Se3O2 (Cc) by ML-r²SCAN+rVV10 → valence-band hole effective mass 1.99 m_e
Ta3Te (P4/nmm, no. 129) by ML-r2SCAN → bulk modulus K 62 GPa